Calculated results with some random noise added

α-GaN, complex of Ca substituting for Ga and a missing Ga atom (Ca_{Ga}–v_{Ga})
functional: approximate HSE06
remark: the host may rearrange around Ca_Ga–v_Ga(0); the host may rearrange around Ca_Ga–v_Ga(-1); Ca_Ga–v_Ga can rearrange into a lower defect
charge-state transition level (0/1−) referenced to the VBM: 1.02 eV